Estimates, from a fitted model

Columns: ML-estimated electron affinity EA [electron volts]; ML-estimated high-frequency dielectric constant; ML-estimated point of fusion [K]
La0.134Ir0.536S2, 4.3 10.3 1365